Learned estimates of DFT results for materials that may not exist.

Calculations on a Be-on-B substitution in B₂BaHfO₆ in R3̄c (in the growth that favours it most) with ML-r2SCAN with HSE06 band edges (remark: further charges may be stable) yield a formation energy ΔE_f with the Fermi level at the center of the bandgap of 0.1 eV.

Calculations on Mg on Si's site in MgSiO3 in Cmcm (in the growth that favours it most) with ML-r2SCAN with HSE06 band edges (remark: further charges may be stable) yield a formation energy ΔE_f with the Fermi level at the center of the bandgap of -0.7 eV.

Calculations on an O-on-F substitution in BaSnF₆ (barium hexafluorostannate) in R3̄ (in the growth that favours it most) with ML-r2SCAN with HSE06 band edges (remark: further charges may be stable) yield a formation energy ΔE_f with the Fermi level at the center of the bandgap of 2.0 eV.

Calculations on a Nb-on-Ti substitution in Sr₂TiO₄ (strontium orthotitanate) in P4₂/ncm with an ML model of the study of a defect (r2SCAN, against HSE06's band edges) (remark: further charges may be stable) yield a ΔH_f of the defect at E_F = E_VBM + E_g/2 in its most favorable growth limit of -1.0 eV.

Calculations on a Nd-on-La substitution in BeLa₂O₆Si in C2 (in the growth that favours it most) with ML-r2SCAN with HSE06 band edges (remark: further charges may be stable) yield a formation energy ΔE_f with the Fermi level at the center of the bandgap of 0.1 eV.

Calculations on a Zn-on-Sn substitution in Ca₂SnO₄ (calcium orthostannate) in Pbam (in the growth that favours it most) with ML-r2SCAN with HSE06 band edges (remark: further charges may be stable) yield a formation energy ΔE_f with the Fermi level at the center of the bandgap of 1.7 eV.

Calculations on a H interstitial defect in Ac₂LiS₆Ta in R3̄ with an ML model of the study of a defect (r2SCAN, against HSE06's band edges) (remark: further charges may be stable) yield a ΔH_f of the defect at E_F = E_VBM + E_g/2 in its most favorable growth limit of 0.7 eV.

With an ML model of the study of a defect (r2SCAN, against HSE06's band edges), we obtain for a Zn-on-P substitution in CdP₂ (cadmium diphosphide) in P4₃2₁2 (remark: further charges may be stable) a ΔH_f of the defect at E_F = E_VBM + E_g/2 in its most favorable growth limit of 2.0 eV.

Calculations on a N-on-Se substitution in InSe₂Y in R3̄m with an ML model of the study of a defect (r2SCAN+rVV10, against HSE06's band edges) (remark: further charges may be stable) yield a ΔH_f of the defect at E_F = E_VBM + E_g/2 in its most favorable growth limit of 0.8 eV.

Calculations on a Br-on-O substitution in BiVO₄ (bismuth vanadate) in Pbcn (in the growth that favours it most) with ML-r2SCAN with HSE06 band edges (remark: further charges may be stable) yield a formation energy ΔE_f with the Fermi level at the center of the bandgap of 1.0 eV.

Calculations on antisite As on the Mg sublattice in As₄Mg₃S₁₂Tl₆ in R3 (in the growth that favours it most) with ML-r2SCAN with HSE06 band edges (remark: further charges may be stable) yield a formation energy ΔE_f with the Fermi level at the center of the bandgap of 0.7 eV.

Calculations on La on Hg's site in HgIn4P4S in R3m (in the growth that favours it most) with ML-r2SCAN+rVV10 with HSE06 band edges (remark: further charges may be stable) yield a formation energy ΔE_f with the Fermi level at the center of the bandgap of 1.4 eV.